Neither calculated nor measured, every value below is a machine-learned model's estimate of what the named method would find. Some random noise has been added.

The impurity-modified work of separation for the interface between Au(001) and C-ended tungsten carbide-type WC(0001) containing 3/4 ML of Zr (remark: not checked against measurements), according to surrogate r2SCAN, is 3.17 J/m².
[surrogate r2SCAN] The relaxed adhesion energy (work per area to split the interface, minimized over which surface keeps the impurity) for an overlayer of Ag(001) on C40-type NbSi2(11-21) with an amount of O equivalent to 0.93 ML at the buried interface (remark: not checked against measurements) is 0.3 J/m².
Surrogate r2SCAN+rVV10 puts the work of separation (relaxed separated slabs minus the joined interface, per unit area, with the impurity on its preferred side) for the interface between Tl(0001) and Ti-ended 211 MAX-type Ti2AlN(0001) containing Cl at 13.1 atoms per nm² (remark: this method has passed no lab check, and failed one on pairs that react) at about 0.6 J/m2.
Property: separation energy per unit area (after relaxation, impurity kept on the side that minimizes the energy); system: an interface holding S at a dose of 1.4e15 cm^-2 between Ag(001) and molybdenum disilicide-type WSi2(001) (remark: not checked against measurements); surrogate r2SCAN value: 0.66 J/m².
For the relaxed work of separation (impurity left on the energetically preferred surface) for rock salt-type HfC(001) coated with Ag(001), with 14.0 atoms/nm² of H at the boundary (remark: this method has passed no lab check, and failed one on pairs that react), the surrogate r2SCAN+rVV10 value is 1.59 J/m².
Note that the surrogate r2SCAN+rVV10 relaxed separation work (lower of the values for leaving the impurity on the film or on the substrate) for Mo(110) bonded to orthorhombic perovskite-type LaScO3(001) with 2.1e14 Ti atoms per square centimetre in between (remark: this method failed a lab check: a work of adhesion's change between two substrates) is 1.5 J/m².
Going by surrogate r2SCAN, the film-substrate work of separation (including relaxation, with the impurity remaining on the surface where it is more stable) for the Au(111)/B-ended rhenium diboride-type ReB2(0001) boundary decorated with 2.0 H atoms per square nanometre (remark: not checked against measurements) should be about 0.9 J/m².
For reference, the surrogate r2SCAN relaxed adhesion energy (work per area to split the interface, minimized over which surface keeps the impurity) for Ta-ended Ta2AlC(0001) (211 MAX structure) coated with Pb(111), with 4.1e14 atoms/cm² of C at the boundary (remark: not checked against measurements) is 1.73 J/m2.
Estimated interfacial work of separation for the interface between NiAl(110) and TiO2-ended SrTiO3(001) (cubic perovskite structure) containing 5.5 Ti atoms per square nanometre (remark: this method failed a lab check: a work of adhesion's change between two substrates) (surrogate r2SCAN+rVV10): 2.4 J/m².
Turning to the Pt(001)/SrF2(111) (fluorite structure) boundary decorated with Cr at 7.8 atoms per nm² (remark: not checked against measurements), the surrogate r2SCAN interfacial work of separation (both surfaces relaxed, impurity retained by the one that binds it more strongly) amounts to 0.8 J/m².
